Rough figures, taken from calculations and perturbed at random

With approximate HSE06, we obtain for Ti on the Hf site next to interstitial O in monoclinic HfO2 a fixed-charge binding energy for Ti_Hf(-1) + O_i(-2) → Ti_Hf–O_i(-3) of 0.29 eV.